Machine-learning estimates, not calculations

{"compound": "diamond cubic Si", "space_group": "Fd-3m", "system": "chlorine atom at an interstitial site beside silver in place of one silicon atom", "method": "ML-estimated HSE06", "binding energy associated with Ag_Si(0) + Cl_i(+1) → Ag_Si–Cl_i(+1) [eV]": 0.87}
{"compound": "MgO", "space_group": "Fm-3m", "system": "Te on the O sublattice adjacent to Fe on the Mg sublattice", "method": "ML-predicted HSE06", "binding energy (positive if they attract) (Fe_Mg(0) + Te_O(0) → Fe_Mg–Te_O(0)) [eV]": 0.78}
{"compound": "baddeleyite (ZrO2)", "system": "Cd on Zr's site next to Ti on Zr's site", "method": "ML-estimated HSE06", "reaction energy gain for Cd_Zr(-2) + Ti_Zr(-1) → Cd_Zr–Ti_Zr(-3) [eV]": -0.23}
{"compound": "zinc-blende GaP", "system": "Fe on Ga's site next to S on P's site", "method": "ML-predicted HSE06", "binding energy (positive if they attract) (Fe_Ga(-1) + S_P(+1) → Fe_Ga–S_P(0)) [eV]": 0.78}
{"compound": "alpha-Al2O3", "system": "one I atom in place of a host O atom with Zr on the Al sublattice as its nearest neighbour", "method": "estimated HSE06", "pair binding energy for a Fermi level at the conduction band's bottom [eV]": 1.38}
{"compound": "alpha-SnO", "system": "extra Cl atom between lattice sites in the first coordination shell of Mo substituting for Sn", "method": "surrogate HSE06", "binding energy, neutral complex from neutral partners [eV]": 0.95}
{"compound": "polar orthorhombic HfO2", "system": "Re_Hf-W_Hf complex", "method": "ML-HSE06", "stabilization energy of the pair in Re_Hf(-2) + W_Hf(-1) → Re_Hf–W_Hf(-3) [eV]": 0.42}
{"compound": "crystalline InGaZnO4, with Ga and Zn ordered in rows", "system": "boron replacing a gallium atom paired with rhenium at a gallium site", "method": "ML-estimated HSE06", "fixed-charge binding energy for B_Ga(0) + Re_Ga(0) → B_Ga–Re_Ga(0) [eV]": 0.27}
{"compound": "zinc-blende InP", "system": "Se_P-Te_P pair", "method": "ML-estimated HSE06", "equilibrium binding energy at the valence band's top [eV]": -0.32}
{"compound": "hafnon, HfSiO4", "system": "complex of the Zr-on-Si substitution and Sr occupying one Hf site at nearest-neighbour separation", "method": "surrogate HSE06", "binding energy for E_F pinned at the conduction band's bottom [eV]": -0.82}
{"compound": "3C-SiC", "system": "Ge at a C site paired with Pd on the C site", "method": "surrogate HSE06", "neutral binding energy [eV]": 0.13}
{"compound": "cubic diamond (C)", "system": "Al at a site normally held by C as a nearest neighbour of an interstitial F atom", "method": "ML-estimated HSE06", "binding energy (positive if they attract) (Al_C(+1) + F_i(-1) → Al_C–F_i(0)) [eV]": 2.94}
{"compound": "bixbyite Sc2O3", "system": "single O atom replacing Sc and interstitial Li on neighbouring sites", "method": "ML-predicted HSE06", "binding energy for O_Sc(+2) + Li_i(+1) → O_Sc–Li_i(+3) [eV]": 0.33}
{"compound": "rutile SnO2", "space_group": "P42/mnm", "system": "Nb-on-Sn substitution in the first coordination shell of a single N interstitial", "method": "ML-estimated HSE06", "association energy for Nb_Sn(+1) + N_i(0) → Nb_Sn–N_i(+1) [eV]": 0.52}
{"compound": "wurtzite GaN", "space_group": "P63mc", "system": "substitutional Nb on the Ga sublattice paired with interstitial F", "method": "ML-predicted HSE06", "binding energy (positive if they attract) (between neutral defects) [eV]": 3.02}
{"compound": "bixbyite In2O3", "space_group": "Ia-3", "system": "Fe_In-Mg_In complex", "method": "ML-predicted HSE06", "energy lowering upon pairing, Fe_In(0) + Mg_In(-1) → Fe_In–Mg_In(-1) [eV]": 0.02}
{"compound": "sphalerite ZnTe", "system": "vacancy left by a missing Te atom immediately neighbouring one W atom in place of a host Zn atom", "method": "ML-estimated HSE06", "Fermi-level-dependent binding energy at mid-gap [eV]": 0.67}
{"compound": "zinc-blende SiGe", "space_group": "F-43m", "system": "Bi atom occupying a Ge site paired with interstitial H, an ordered alloy", "method": "surrogate HSE06", "pair binding energy (Bi_Ge(+1) + H_i(-1) → Bi_Ge–H_i(0)) [eV]": 0.71}
{"compound": "HfZrO4", "space_group": "Pc", "system": "Ta on Hf's site next to Ti on Hf's site, an ordered alloy", "method": "ML-HSE06", "defect-pair binding energy for Ta_Hf(+1) + Ti_Hf(0) → Ta_Hf–Ti_Hf(+1) [eV]": 0.14}
{"compound": "2H-AlN", "system": "nearest-neighbour pair of an extra O atom between lattice sites and one Fe atom in place of a host Al atom", "method": "ML-HSE06", "neutral-state association energy [eV]": 0.3}
{"compound": "alpha-quartz GeO2", "system": "F substituting for O paired with Ag occupying one Ge site at nearest-neighbour distance", "method": "surrogate HSE06", "binding energy (positive if they attract) (between neutral defects) [eV]": 5.23}
{"compound": "zircon-type ZrSiO4", "system": "complex of lutetium on the zirconium site and lutetium substituting for zirconium", "method": "ML-estimated HSE06", "binding energy (positive if they attract) (Fermi level at mid-gap) [eV]": -0.27}
{"compound": "2H-WS2", "system": "I_S-Nb_W pair", "method": "ML-HSE06", "binding energy for E_F pinned at mid-gap [eV]": 0.62}
{"compound": "alpha-quartz SiO2", "space_group": "P3221", "system": "nearest-neighbor pair of Zn substituting for Si and a B atom occupying a Si site", "method": "ML-HSE06", "binding energy for E_F pinned at the conduction band's bottom [eV]": -1.76}
{"compound": "hexagonal La2O3", "system": "one Ni atom in place of a host La atom next to one Li atom in an interstitial position", "method": "surrogate HSE06", "complex binding energy for total charge -2 [eV]": 1.18}
{"compound": "cubic BN", "system": "Be_B substitution paired with Hf in place of one B atom", "method": "ML-estimated HSE06", "binding energy evaluated at mid-gap [eV]": 0.83}
{"compound": "rutile TiO2", "system": "interstitial Cr next to interstitial H", "method": "ML-HSE06", "pair binding energy (Cr_i(+3) + H_i(+1) → Cr_i–H_i(+4)) [eV]": 0.03}
{"compound": "bixbyite Y2O3", "system": "Si_Y substitutional defect directly beside the Ta_Y substitutional defect", "method": "ML-HSE06", "binding energy (positive if they attract) (between neutral defects) [eV]": 1.5}
{"compound": "cuprite Cu2O", "system": "complex of a single Y atom replacing Cu and an interstitial H atom at nearest-neighbour separation", "method": "ML-estimated HSE06", "binding energy at E_F = the conduction band's bottom [eV]": 0.23}
{"compound": "β-Ga2O3", "system": "Mo in place of one Ga atom next to a missing O atom", "method": "ML-HSE06", "energy released by the reaction Mo_Ga(+1) + v_O(+2) → Mo_Ga–v_O(+3) [eV]": -0.64}
{"compound": "fluorite CaF2", "system": "extra Na atom between lattice sites immediately neighbouring interstitial Be", "method": "surrogate HSE06", "binding energy of the pair in charge state 0 [eV]": 0.28}
{"compound": "zinc-blende ZnS", "system": "substitutional Re on the Zn site next to Sn occupying one Zn site", "method": "ML-HSE06", "binding energy associated with Re_Zn(+1) + Sn_Zn(+2) → Re_Zn–Sn_Zn(+3) [eV]": -0.65}